# Output of a DFT surrogate for possibly hypothetical materials

Task: estimate the ML-r²SCAN+rVV10 result for non-crystalline Ba–Bi–Al–O (24.2 at.% Ba, 11.7 at.% Bi, 9 at.% Al and 55.2 at.% O) (remark: a learned potential made the glass).
Answer: average bond length 2.484 angstrom

Q: What does ML-r²SCAN+rVV10 give for amorphous Si56N35H9 at 1.805 g/cm³ (remark: a learned potential made the glass)?
A: The average bond length is 1.979 angstrom.

Task: estimate the ML-r²SCAN+rVV10 result for non-crystalline TaTeSe (atomic ratio Ta:Te:Se = 37:29:34) (remark: a learned potential made the glass).
Answer: average bond length 2.650 angstrom

Task: estimate the ML-r²SCAN+rVV10 result for amorphous Ba67La17Al16 oxide (remark: a learned potential made the glass).
Answer: average bond length 2.555 angstrom

Q: What does ML-r²SCAN+rVV10 give for amorphous Hf91Sr9 oxide (remark: a learned potential made the glass)?
A: The average bond length is 2.159 angstrom.

Q: What does ML-r²SCAN+rVV10 give for non-crystalline Hf–Zr–Al–Ta–O (18.8 at.% Hf, 6.4 at.% Zr, 4.7 at.% Al, 3.7 at.% Ta and 66.5 at.% O) (remark: a learned potential made the glass)?
A: The average bond length is 2.068 angstrom.

Q: What does ML-r²SCAN+rVV10 give for amorphous Sb48B26In16Zr10 oxide (remark: a learned potential made the glass)?
A: The average bond length is 1.947 angstrom.

Task: estimate the ML-r²SCAN+rVV10 result for non-crystalline AgInTe (atomic ratio Ag:In:Te = 19:9:72) (remark: a learned potential made the glass).
Answer: average bond length 2.876 angstrom

Q: What does ML-r²SCAN+rVV10 give for amorphous Hf67Al19Zr14 oxynitride with 38% N (remark: a learned potential made the glass)?
A: The average bond length is 2.091 angstrom.

Q: What does ML-r²SCAN+rVV10 give for non-crystalline SnSbTeS (atomic ratio Sn:Sb:Te:S = 9:13:63:15) (remark: a learned potential made the glass)?
A: The average bond length is 2.801 angstrom.

Task: estimate the ML-r²SCAN+rVV10 result for non-crystalline GeAsSb (atomic ratio Ge:As:Sb = 42:27:31) (remark: a learned potential made the glass).
Answer: average bond length 2.608 angstrom

Task: estimate the ML-r²SCAN+rVV10 result for non-crystalline In–Si–W–O (31.7 at.% In, 3.4 at.% Si, 2.6 at.% W and 62.3 at.% O) (remark: a learned potential made the glass).
Answer: average bond length 2.102 angstrom

Task: estimate the ML-r²SCAN+rVV10 result for amorphous As49Te17Se34 (remark: a learned potential made the glass).
Answer: average bond length 2.502 angstrom

Task: estimate the ML-r²SCAN+rVV10 result for non-crystalline Si–Al–O–N (30.1 at.% Si, 11.7 at.% Al, 19.2 at.% O and 39 at.% N) (remark: a learned potential made the glass).
Answer: average bond length 1.753 angstrom

Q: What does ML-r²SCAN+rVV10 give for non-crystalline barium monoxide (remark: a learned potential made the glass)?
A: The average bond length is 2.628 angstrom.

Q: What does ML-r²SCAN+rVV10 give for non-crystalline Si–B–Al–O–N (34.5 at.% Si, 1.9 at.% B, 2.3 at.% Al, 33.1 at.% O and 28.2 at.% N) (remark: a learned potential made the glass)?
A: The average bond length is 1.680 angstrom.

Q: What does ML-r²SCAN+rVV10 give for non-crystalline Ge–Hf–O (25.3 at.% Ge, 8 at.% Hf and 66.7 at.% O) (remark: a learned potential made the glass)?
A: The average bond length is 1.863 angstrom.

Task: estimate the ML-r²SCAN+rVV10 result for non-crystalline Al–Ge–O (23 at.% Al, 14.1 at.% Ge and 62.8 at.% O) (remark: a learned potential made the glass).
Answer: average bond length 1.813 angstrom

Q: What does ML-r²SCAN+rVV10 give for amorphous In50Ga42Zn8 oxide (remark: a learned potential made the glass)?
A: The average bond length is 2.045 angstrom.

Q: What does ML-DFT-r2SCAN give for amorphous Au76Co21La3 (remark: a learned potential made the glass)?
A: The average bond length is 2.780 angstrom.

Task: estimate the ML-r²SCAN+rVV10 result for non-crystalline ZrNH (atomic ratio Zr:N:H = 43:35:22, ρ = 2.370 g/cm³) (remark: a learned potential made the glass).
Answer: average bond length 2.126 angstrom

Task: estimate the ML-DFT-r2SCAN result for a-CuWNiSi (atomic ratio Cu:W:Ni:Si = 48:40:8:4) (remark: a learned potential made the glass).
Answer: average bond length 2.675 angstrom

Q: What does ML-r²SCAN+rVV10 give for non-crystalline MnGeTeSe (atomic ratio Mn:Ge:Te:Se = 7:13:71:9) (remark: a learned potential made the glass)?
A: The average bond length is 2.692 angstrom.

Task: estimate the ML-r²SCAN+rVV10 result for amorphous In46Ga23Sn17Al14 oxide (remark: a learned potential made the glass).
Answer: average bond length 2.045 angstrom

Q: What does ML-DFT-r2SCAN give for a-FeCoNb (atomic ratio Fe:Co:Nb = 55:36:9) (remark: a learned potential made the glass)?
A: The average bond length is 2.603 angstrom.

Task: estimate the ML-DFT-r2SCAN result for a-NiWBP (atomic ratio Ni:W:B:P = 66:19:10:5) (remark: a learned potential made the glass).
Answer: average bond length 2.491 angstrom

Task: estimate the ML-r²SCAN+rVV10 result for non-crystalline Hf–Ba–Ti–O (22.8 at.% Hf, 12.4 at.% Ba, 2.2 at.% Ti and 62.5 at.% O) (remark: a learned potential made the glass).
Answer: average bond length 2.347 angstrom

Q: What does ML-r²SCAN+rVV10 give for amorphous Ta37Zr30Hf20Si13 oxide (remark: a learned potential made the glass)?
A: The average bond length is 2.018 angstrom.

Q: What does ML-r²SCAN+rVV10 give for non-crystalline Si–Zr–O–N (41 at.% Si, 1.3 at.% Zr, 4 at.% O and 53.7 at.% N) (remark: a learned potential made the glass)?
A: The average bond length is 1.754 angstrom.

Q: What does ML-r²SCAN+rVV10 give for non-crystalline Ti–Ta–Ge–O (24.2 at.% Ti, 6.8 at.% Ta, 1.3 at.% Ge and 67.8 at.% O) (remark: a learned potential made the glass)?
A: The average bond length is 1.937 angstrom.

Task: estimate the ML-DFT-r2SCAN result for amorphous Ni69B24Si7 (remark: a learned potential made the glass).
Answer: average bond length 2.356 angstrom